The numbers that follow are not calculations or measurements: all are machine-learned estimates of what the specified method would give. Some random noise has been added.

Within the estimated HSE approximation, the E_bind (neutral pair from neutral constituents, isolated defects minus complex) for Fe incorporated on the Hf sublattice complexed with Sn incorporated on the Hf sublattice in o-hafnium oxide (Pca21) takes the value about 0.74 eV.
With estimated HSE, the binding energy (positive if they attract) (between neutral defects) for Cu on Ge's site next to Se on Ge's site in diamond-cubic Ge (Fd-3m) is about 2.1 eV.
Next is the interface between Ag(111) and tugarinovite-type MoO2(010) containing Cl at 7.4 atoms per nm² (remark: not checked against measurements), where estimated r²SCAN puts the work of separation (relaxed separated slabs minus the joined interface, per unit area, with the impurity on its preferred side) at 0.24 J/m².
Question: For an interface between WNi4 (relaxed from COD 1523560) and Si(110) containing substitutional S on the Si site (remark: an idealized interface), what is the dopant segregation energy in estimated r²SCAN? Answer: -2.5 eV.
Going by estimated r²SCAN, the relaxed separation work (lower of the values for leaving the impurity on the film or on the substrate) for the CuAu(101)/rhombohedral oxyfluoride-type YOF(0001) boundary decorated with 3.2 O atoms per square nanometre (remark: not checked against measurements) should be 0.4 J/m².
What does estimated r²SCAN give for the work of adhesion (energy per area to part the interface into relaxed surfaces, leaving the impurity where the energy is lower) of TiN(001) on Ti-terminated 211 MAX-type Ti2AlC(0001) with a sheet density of 1.3e15 Al atoms per cm² between them (remark: not checked against measurements)? 1.06 J/m².
Estimated segregation energy (energy change on moving the dopant from inside the semiconductor to its most stable interface site) for the Sc_i defect at the boundary between Ge(111) and a film of Tl (hcp) (remark: an idealized interface) (estimated r²SCAN): about -1.4 eV.
The estimated HSE prediction for the binding energy (cost of moving the two defects far apart, all species neutral) of the B adatom paired with an adsorbed Fe atom at nearest-neighbour distance in MoS2 monolayer is 2.33 eV.
Q: What is the estimated r²SCAN segregation energy (best interface site versus semiconductor bulk, negative values favour pile-up) for the Pt interstitial at the interface of ScSi on Si(111) (remark: an idealized interface)? A: -2.0 eV.
